Surrogate-model predictions

Within estimated r2SCAN+rVV10, the CoPt(100)/dinickel silicide (001) interface is found to have a work of separation of 4.07 J/m².
P6/mmm LaCu2(10-11) on I4/mmm ZrH2(112) was studied in estimated r2SCAN+rVV10, where its work of separation equals 1.82 J/m².
Within estimated r2SCAN+rVV10, I4/mcm Ta5Si3(110) on Pm-3m SrTl(111) is found to have a work of separation of 2.25 J/m².
vanadium carbide (110) with a copper(111) overlayer was studied in estimated r2SCAN+rVV10 (remark: this method has passed no lab check, and failed one on pairs that react), where its work of separation equals 3.71 J/m².
Within estimated r2SCAN+rVV10, P21/c ZnAs2(100) on R-3c NdAlO3(10-14) is found to have a work of separation of 0.61 J/m².
the InGaP2(100) [zincblende (110)]/tricalcium tungstate (10-1) interface was studied in estimated r2SCAN+rVV10, where its work of separation equals 1.26 J/m².
the V3B2(201)/lithium telluride (110) interface was studied in estimated r2SCAN+rVV10 (remark: this method failed a lab check: work of separation), where its work of separation equals 1.28 J/m².
Within estimated r2SCAN+rVV10, the Co2MnSi(110)/TiGa3(001) interface is found to have a work of separation of 3.65 J/m².